Surrogate-model predictions

surrogate r2SCAN+rVV10 gives a Ta2C(10-10)/AlB2-type YSi2(10-10) junction a W_sep of 4.04 J/m².
surrogate r2SCAN+rVV10 predicts that Rh(001) bonded to CaMoO4(001) (remark: this method failed a lab check: a work of adhesion's change between two substrates) has a W_sep of 1.18 J/m².
surrogate r2SCAN+rVV10 predicts that P-1 HfZrO4(001) [baddeleyite (001)] on Aem2 Bi2TeO5(100) has a W_sep of 1.01 J/m².
surrogate r2SCAN+rVV10 gives Pm-3m Ni3Si(100) on I-42m Ag2ZnSnS4(001) (remark: this method failed a lab check: work of separation) a W_sep of 2.89 J/m².
surrogate r2SCAN+rVV10 predicts that a Rb2PtCl6(100)/BaS3(001) junction has a W_sep of 0.23 J/m².
surrogate r2SCAN+rVV10 gives a TaIr3(111)/PrMg(100) junction a W_sep of 3.52 J/m².
surrogate r2SCAN+rVV10 predicts that P63/mmc TaS2(0001) on Pm-3m YB6(111) has a W_sep of 1.17 J/m².
surrogate r2SCAN+rVV10 gives a Pd(111)/SmSI(0001) junction (remark: this method failed a lab check: work of separation) a W_sep of 0.6 J/m².
surrogate r2SCAN+rVV10 gives a ZnPtF6(01-12)/RhF3(01-12) junction a W_sep of 1.76 J/m².
surrogate r2SCAN+rVV10 predicts that an Ir2Si(100)/YMg(110) junction has a W_sep of 4.31 J/m².
surrogate r2SCAN+rVV10 gives a Nb3S4(10-10)/BaHCl(001) junction (remark: this method failed a lab check: work of separation) a W_sep of 0.58 J/m².
surrogate r2SCAN+rVV10 gives a Sc2C(01-11)/FeB(110) junction a W_sep of 3.7 J/m².
surrogate r2SCAN+rVV10 gives a TiO2(101) [P42/mnm]/tetragonal HfO2(001) junction a W_sep of 1.87 J/m².
surrogate r2SCAN+rVV10 predicts that a TiSb2(101)/MgAl2C2(0001) junction (remark: this method failed a lab check: work of separation) has a W_sep of 1.1 J/m².
surrogate r2SCAN+rVV10 gives a SrCN2(01-12)/Si(100) junction a W_sep of 1.03 J/m².
surrogate r2SCAN+rVV10 predicts that Fm-3m Rh(110) on P21/c Ca3WO6(010) (remark: this method failed a lab check: work of separation) has a W_sep of 1.59 J/m².
surrogate r2SCAN+rVV10 predicts that a Ta3N5(001)/CuAlS2(110) junction has a W_sep of 1.63 J/m².
surrogate r2SCAN+rVV10 gives a Ta(100)/SrS(100) junction (remark: this method failed a lab check: work of separation) a W_sep of 1.11 J/m².
surrogate r2SCAN+rVV10 gives a ZrS(001)/Ti5Al2C3(0001) junction a W_sep of 3.01 J/m².
surrogate r2SCAN+rVV10 predicts that a LaGaO3(100)/SrSnO3(101) junction has a W_sep of 1.77 J/m².
surrogate r2SCAN+rVV10 gives a ZrIr3(111)/hexagonal Co(0001) junction a W_sep of 4.4 J/m².
surrogate r2SCAN+rVV10 gives a Cu(111)/ScAlN2(110) [wurtzite (10-10)] junction (remark: this method failed a lab check: work of separation) a W_sep of 1.86 J/m².
surrogate r2SCAN+rVV10 predicts that I4/mcm CuAl2(101) on Im-3m Cr(100) has a W_sep of 3.09 J/m².
surrogate r2SCAN+rVV10 predicts that a Ti3O(10-10)/Ti2AlN(0001) junction has a W_sep of 3.56 J/m².
surrogate r2SCAN+rVV10 gives a SrCl2(110)/ferroelectric orthorhombic HfO2(110) junction a W_sep of 1.48 J/m².
surrogate r2SCAN+rVV10 gives a NiB(010)/Ti2C(100) junction a W_sep of 4.49 J/m².
surrogate r2SCAN+rVV10 predicts that P-421c Pd4Se(001) on Pm-3m PdCu3(110) has a W_sep of 3.51 J/m².
surrogate r2SCAN+rVV10 predicts that a CrB4(101)/AlInN2(100) [wurtzite (11-20)] junction (remark: this method failed a lab check: work of separation) has a W_sep of 2.83 J/m².
surrogate r2SCAN+rVV10 predicts that a cubic La(100)/NaF(100) junction (remark: this method failed a lab check: work of separation) has a W_sep of 0.47 J/m².
surrogate r2SCAN+rVV10 predicts that a KO(111)/Ge(111) junction has a W_sep of 0.49 J/m².
surrogate r2SCAN+rVV10 gives a NbAs(001)/MgSiN2(010) junction (remark: this method failed a lab check: work of separation) a W_sep of 2.7 J/m².
surrogate r2SCAN+rVV10 gives a Cu(111)/NiCl2(0001) junction (remark: this method failed a lab check: work of separation) a W_sep of 0.37 J/m².